Predictions of a model fitted to DFT for real and hypothetical materials

With an ML model of a dielectric-dependent hybrid+SOC, we obtain for NaTa0.75Sb0.25O3/CaHf0.75Sn0.25O3 on a (001) KTaO3 substrate (remark: this method failed a lab check) a hole barrier from the first layer into the second of 0.21 eV.
With an ML model of a dielectric-dependent hybrid+SOC, we obtain for β-Al1.25In0.25Ga0.5O3/β-Al1.25Ga0.75O3 on a (010) β-Al0.5Ga1.5O3 substrate (remark: this method failed a lab check) a hole barrier from the first layer into the second of -0.08 eV.
With an ML model of a dielectric-dependent hybrid+SOC, we obtain for Sr0.5Ca0.5ZrO3/BaTiO3 on BaHf0.75Sn0.25O3(001) (remark: this method failed a lab check) a hole barrier from the first layer into the second of -0.89 eV.
Calculations on Sr0.5Pb0.5HfO3/PbZr0.75Sn0.25O3 on a (001) KNbO3 substrate with an ML model of a dielectric-dependent hybrid+SOC (remark: this method failed a lab check) yield a hole barrier from the first layer into the second of 0.14 eV.
With an ML model of a dielectric-dependent hybrid+SOC, we obtain for β-Al0.5In0.25Ga1.25O3/β-Al0.5In0.5GaO3 on a (010) β-Al0.25Ga1.75O3 substrate (remark: this method failed a lab check) a hole barrier from the first layer into the second of -0.13 eV.
With an ML model of a dielectric-dependent hybrid+SOC, we obtain for β-Ga2O3/β-Al1.5In0.5O3 on β-AlIn0.25Ga0.75O3(001) (remark: this method failed a lab check) a hole barrier from the first layer into the second of 0.23 eV.
Calculations on La0.5Y0.5Al0.5Ga0.5O3/YAl0.25In0.75O3 on a (001) NaNbO3 substrate with an ML model of a dielectric-dependent hybrid+SOC (remark: this method failed a lab check) yield a hole barrier from the first layer into the second of -0.38 eV.
With an ML model of a dielectric-dependent hybrid+SOC, we obtain for Ba0.5Sr0.5Zr0.25Hf0.75O3/SrHfO3 on a (001) BaHf0.25Ti0.75O3 substrate (remark: this method failed a lab check) a hole barrier from the first layer into the second of 0.03 eV.
Calculations on Sr0.5Pb0.5Zr0.5Sn0.5O3/KTa0.5Nb0.5O3 on a (001) KTaO3 substrate with an ML model of a dielectric-dependent hybrid+SOC (remark: this method failed a lab check) yield a hole barrier from the first layer into the second of 0.75 eV.
Calculations on NaSbO3/KTaO3 on a (001) PbZr0.75Sn0.25O3 substrate with an ML model of a dielectric-dependent hybrid+SOC (remark: this method failed a lab check) yield a hole barrier from the first layer into the second of -0.30 eV.
With an ML model of a dielectric-dependent hybrid+SOC, we obtain for β-Al1.5Ga0.5O3/β-Al0.75In0.25GaO3 on β-Ga2O3(001) (remark: this method failed a lab check) a hole barrier from the first layer into the second of -0.24 eV.
With an ML model of a dielectric-dependent hybrid+SOC, we obtain for β-AlGaO3/β-Al0.25In0.25Ga1.5O3 on a (001) β-Ga2O3 substrate (remark: this method failed a lab check) a hole barrier from the first layer into the second of -0.12 eV.
Calculations on β-In0.25Ga1.75O3/β-Al1.5In0.5O3 on a (010) β-In0.5Ga1.5O3 substrate with an ML model of a dielectric-dependent hybrid+SOC (remark: this method failed a lab check) yield a hole barrier from the first layer into the second of 0.21 eV.
With an ML model of a dielectric-dependent hybrid+SOC, we obtain for BaTiO3/LaAl0.5Sc0.5O3 on a (001) SrHf0.25Ti0.75O3 substrate (remark: this method failed a lab check) a hole barrier from the first layer into the second of 0.34 eV.
Calculations on β-AlIn0.25Ga0.75O3/β-Al0.75In0.5Ga0.75O3 on a (001) β-In0.25Ga1.75O3 substrate with an ML model of a dielectric-dependent hybrid+SOC (remark: this method failed a lab check) yield a hole barrier from the first layer into the second of -0.17 eV.
With an ML model of a dielectric-dependent hybrid+SOC, we obtain for Ba0.5Ca0.5Zr0.75Sn0.25O3/NaSbO3 on a (001) NaNbO3 substrate (remark: this method failed a lab check) a hole barrier from the first layer into the second of 0.50 eV.
Calculations on Sr0.5Pb0.5TiO3/Ba0.5Ca0.5SnO3 on SrSnO3(001) with an ML model of a dielectric-dependent hybrid+SOC (remark: this method failed a lab check) yield a hole barrier from the first layer into the second of 1.68 eV.
With an ML model of a dielectric-dependent hybrid+SOC, we obtain for NaSbO3/Ba0.5Sr0.5TiO3 on SrHfO3(001) (remark: this method failed a lab check) a hole barrier from the first layer into the second of -0.70 eV.
With an ML model of a dielectric-dependent hybrid+SOC, we obtain for PbTiO3/K0.5Na0.5NbO3 on a (001) SrTiO3 substrate (remark: this method failed a lab check) a hole barrier from the first layer into the second of 1.16 eV.
With an ML model of a dielectric-dependent hybrid+SOC, we obtain for BaZr0.75Ti0.25O3/AgTaO3 on a (001) Ba0.5Sr0.5HfO3 substrate (remark: this method failed a lab check) a hole barrier from the first layer into the second of -0.63 eV.
Calculations on β-AlIn0.25Ga0.75O3/β-AlIn0.5Ga0.5O3 on β-Al1.5In0.5O3(001) with an ML model of a dielectric-dependent hybrid+SOC (remark: this method failed a lab check) yield a hole barrier from the first layer into the second of -0.18 eV.
With an ML model of a dielectric-dependent hybrid+SOC, we obtain for LaAl0.25Y0.75O3/SrSnO3 on BaSnO3(001) (remark: this method failed a lab check) a hole barrier from the first layer into the second of 0.59 eV.
Calculations on β-Al1.5In0.25Ga0.25O3/β-AlIn0.25Ga0.75O3 on a (−201) β-AlGaO3 substrate with an ML model of a dielectric-dependent hybrid+SOC (remark: this method failed a lab check) yield a hole barrier from the first layer into the second of -0.13 eV.
Calculations on La0.5Bi0.5ScO3/Ba0.5Pb0.5TiO3 on SrTiO3(001) with an ML model of a dielectric-dependent hybrid+SOC (remark: this method failed a lab check) yield a hole barrier from the first layer into the second of 0.07 eV.
Calculations on β-Al1.25In0.25Ga0.5O3/β-Al0.5In0.25Ga1.25O3 on β-Al0.25Ga1.75O3(010) with an ML model of a dielectric-dependent hybrid+SOC (remark: this method failed a lab check) yield a hole barrier from the first layer into the second of -0.24 eV.
With an ML model of a dielectric-dependent hybrid+SOC, we obtain for La0.5Bi0.5LuO3/SrZrO3 on a (001) SrTiO3 substrate (remark: this method failed a lab check) a hole barrier from the first layer into the second of 1.49 eV.
With an ML model of a dielectric-dependent hybrid+SOC, we obtain for SrZrO3/Ba0.5Pb0.5ZrO3 on a (001) SrTiO3 substrate (remark: this method failed a lab check) a hole barrier from the first layer into the second of -1.10 eV.
With an ML model of a dielectric-dependent hybrid+SOC, we obtain for Sr0.5Ca0.5ZrO3/BaZr0.5Ti0.5O3 on a (001) PbHfO3 substrate (remark: this method failed a lab check) a hole barrier from the first layer into the second of -0.49 eV.
With an ML model of a dielectric-dependent hybrid+SOC, we obtain for KNb0.25Sb0.75O3/K0.5Na0.5NbO3 on a (001) NdScO3 substrate (remark: this method failed a lab check) a hole barrier from the first layer into the second of -0.40 eV.
With an ML model of a dielectric-dependent hybrid+SOC, we obtain for CaTiO3/CaHf0.5Ti0.5O3 on a (001) Ba0.5Ca0.5TiO3 substrate (remark: this method failed a lab check) a hole barrier from the first layer into the second of 0.35 eV.
Calculations on SrZrO3/BiYO3 on BaTiO3(001) with an ML model of a dielectric-dependent hybrid+SOC (remark: this method failed a lab check) yield a hole barrier from the first layer into the second of -1.57 eV.
With an ML model of a dielectric-dependent hybrid+SOC, we obtain for β-AlIn0.25Ga0.75O3/β-Al0.25In0.25Ga1.5O3 on β-Al1.5In0.25Ga0.25O3(001) (remark: this method failed a lab check) a hole barrier from the first layer into the second of -0.16 eV.